Surrogate-model predictions

zinc-blende Si₀.₅Ge₀.₅ in F4̄3m, indium at the germanium position neighboring aluminum at the silicon position, an ordered alloy / ML-predicted HSE / complex binding energy (> 0 is attractive) for neutral defects 0.03 eV
monoclinic zirconium(IV) oxide, nickel at an interstitial site neighboring sulfur at the oxygen position / surrogate HSE / complex binding energy (> 0 is attractive) for neutral defects 0.56 eV
cubic yttrium sesquioxide, silicon at the yttrium position neighboring carbon at the oxygen position / ML-HSE / complex binding energy (> 0 is attractive) for (C_O–Si_Y)[1+] formed from C_O[0] + Si_Y[1+] 2.21 eV
zinc-blende gallium monoarsenide, gallium vacancy neighboring an arsenic-on-gallium antisite / ML-estimated HSE / complex binding energy (> 0 is attractive) for (As_Ga–V_Ga)[0] formed from As_Ga[2+] + V_Ga[2−] 1.36 eV
wurtzite AlN in P63mc, Ga on N's site next to Hf on Al's site / surrogate HSE / complex binding energy (> 0 is attractive) for Fermi energy at mid-gap 0.56 eV
α-quartz GeO2 in P3121, vacancy of Ge next to interstitial K / surrogate HSE / complex binding energy (> 0 is attractive) for neutral defects 4.7 eV
4H-carborundum, sulfur at the silicon position neighboring phosphorus at the silicon position / ML-HSE / complex binding energy (> 0 is attractive) for Fermi energy at the conduction band edge 0.56 eV
2H-tungsten(IV) sulfide in P6₃/mmc, lutetium at the tungsten position neighboring arsenic at the tungsten position / surrogate HSE / complex binding energy (> 0 is attractive) for neutral defects 0.21 eV
alpha-Al2O3 in R-3c, Te on O's site next to interstitial Cr / surrogate HSE / complex binding energy (> 0 is attractive) for (Te_O–Crᵢ)[6+] formed from Te_O[3+] + Crᵢ[3+] -1.74 eV
2H-moly disulfide, yttrium at the molybdenum position neighboring gallium at the molybdenum position / ML-estimated HSE / complex binding energy (> 0 is attractive) for neutral defects 0.65 eV
hafnon (hafnium(IV) silicate), carbon at the oxygen position neighboring aluminum at the silicon position / ML-HSE / complex binding energy (> 0 is attractive) for neutral defects 2.98 eV
diamond cubic elemental silicon, nickel at an interstitial site neighboring carbon at an interstitial site / surrogate HSE / complex binding energy (> 0 is attractive) for (Cᵢ–Niᵢ)[0] formed from Cᵢ[0] + Niᵢ[0] 0.88 eV
CuAu-I ordered In₀.₅Ga₀.₅As, hafnium at the gallium position neighboring calcium at the indium position, an ordered alloy / ML-HSE / complex binding energy (> 0 is attractive) for neutral defects 0.9 eV
cubic scandium sesquioxide in Ia3̄, tungsten at the scandium position neighboring carbon at the scandium position / ML-HSE / complex binding energy (> 0 is attractive) for (C_Sc–W_Sc)[3+] formed from C_Sc[1+] + W_Sc[2+] 0.75 eV
MgO in Fm-3m, B on Mg's site next to Lu on Mg's site / estimated HSE / complex binding energy (> 0 is attractive) for neutral defects 1.44 eV
zinc-blende indium monophosphide, fluorine at an interstitial site neighboring arsenic at the indium position / estimated HSE / complex binding energy (> 0 is attractive) for (As_In–Fᵢ)[1+] formed from As_In[2+] + Fᵢ[1−] 0.92 eV
ordered Hf₀.₅Zr₀.₅O₂ in Pc, titanium at the hafnium position neighboring beryllium at the zirconium position, an ordered alloy / ML-predicted HSE / complex binding energy (> 0 is attractive) for (Be_Zr–Ti_Hf)[4−] formed from Be_Zr[2−] + Ti_Hf[2−] -0.38 eV
cubic calcium difluoride, chlorine at the fluorine position neighboring barium at the calcium position / surrogate HSE / complex binding energy (> 0 is attractive) for Fermi energy at the conduction band edge 0.35 eV
monoclinic HfO2 in P21/c, Zr on Hf's site next to interstitial Fe / estimated HSE / complex binding energy (> 0 is attractive) for neutral defects 0.08 eV
β-trisilicon tetranitride in P6₃/m, silicon vacancy neighboring rhenium at the silicon position / surrogate HSE / complex binding energy (> 0 is attractive) for Fermi energy at the valence band edge 0.88 eV
bixbyite diindium trioxide, zinc at the indium position neighboring niobium at the indium position / ML-HSE / complex binding energy (> 0 is attractive) for (Nb_In–Zn_In)[2+] formed from Nb_In[2+] + Zn_In[0] 0.38 eV
zinc-blende ZnS, sodium at an interstitial site neighboring antimony at the zinc position / ML-HSE / complex binding energy (> 0 is attractive) for Fermi energy at the conduction band edge 0.75 eV
wurtzite zinc monoxide, zinc self-interstitial neighboring bromine at the oxygen position / estimated HSE / complex binding energy (> 0 is attractive) for Fermi energy at the valence band edge -0.97 eV
C in Fd-3m, Se on C's site next to interstitial N / ML-predicted HSE / complex binding energy (> 0 is attractive) for (Se_C–Nᵢ)[1+] formed from Se_C[1+] + Nᵢ[0] 3.04 eV